Sr11Pd4Zn9 [Cmmm] by ML-r2SCAN → plasma frequency 2.92 eV
CaCO3 (10-11) on Cu (100), lattice match 4 by ML-r²SCAN+rVV10 (remark: this method failed a lab check) → work of separation W_sep 0.76 J/m^2
KHf2(PO4)3 [R-3c] by ML-r2SCAN → formation energy -3.02 eV/atom
Li2Al2CdCuB2Te8 [I-42m] by ML-r²SCANh → estimated Eg 1.53 eV
BaMgSn2Se6 [P21/c] by ML-r²SCAN+rVV10 → effective mass (holes) 1.30 m₀
Hf5Te4 (110) on BaHBr (001) by ML-r²SCAN+rVV10 (remark: this method failed a lab check) → work of separation W_sep 0.34 J/m^2
MgMo3Te4 [P-1], (1-10) surface by ML-r2SCAN → γ_surf 0.28 J/m^2
a-Si0.63Ca0.37O0.92N0.47 by ML-r²SCAN with HSE06's shift (remark: a learned potential made the glass; this method failed a lab check) → estimated band gap energy by the Tauc method 5.26 eV
(10-11) Ir5Si3 surface [P63/mcm] by ML-r2SCAN → γ_surf 2.01 J/m^2
Hf3P2 [Pnma] by ML-r2SCAN → formation energy -1.26 eV/atom
single-layer HfS2 in contact with Fe (110) by ML-r²SCAN+rVV10 → ideal work of separation (unrelaxed) 1.65 J/m^2
MgAu2Ga [Cmc21] by ML-r2SCAN → bulk modulus 98 GPa
LaPb3 on β-Ga2O3(100) by ML-r²SCAN with HSE06 band edges (remark: this method failed a lab check) → Schottky barrier to the conduction band 0.20 eV
BaTiO3/Sr0.5Pb0.5Sn0.5Ge0.5O3 on PbSnO3(001) by an ML model of a dielectric-dependent hybrid with spin–orbit coupling (remark: this method failed a lab check) → Ev(BaTiO3) - Ev(Sr0.5Pb0.5Sn0.5Ge0.5O3) -0.17 eV
W5Si3 (110) on ZrOS (110) by ML-r²SCAN+rVV10 (remark: this method failed a lab check) → work of separation W_sep 1.93 J/m^2
Pt (111)/TlI (010) contact by ML-r²SCAN+rVV10 with HSE06 band edges (remark: this method failed a lab check) → Schottky barrier to the conduction band 1.07 eV
(110) Zr3Pd3Sb4 surface [I-43d] by an ML model of the study of adsorption in HSE06+D4 (starting from r²SCAN's structures) → C adsorption energy (HSE06+D4) 2.61 eV
BaMg6Ge2 [C2/m], (001) surface by ML-RPBE → DFT-RPBE adsorption energy E_ads of Cl -2.17 eV
amorphous Ge32Sb18Se33S17 by ML-r²SCAN+D3 (remark: a learned potential made the glass) → energy of formation (E_form) -0.12 eV/atom
I4/mmm MoSi2(001) on P63/mmc Pt2Si3(0001) by ML-r²SCAN+rVV10 (remark: this method failed a lab check) → work of separation W_sep 2.90 J/m^2
(112) Li2InAg surface [Pmma] by ML-r2SCAN → γ_surf 0.70 J/m^2
(100) LaSe surface [Fm-3m] by ML-RPBE → DFT-RPBE adsorption energy E_ads of H 0.27 eV
DyBi2O4I [P4/mmm], substitutional lead on the bismuth site, in the growth environment that most promotes this defect by ML-r²SCAN with HSE06 band edges (remark: further charges may be stable) → E_form (EF at midgap) 0.22 eV
Ni61Hf21Si18 metallic glass (at.%) by ML-r2SCAN (remark: a learned potential made the glass) → formation energy relative to the pure elements -0.49 eV/atom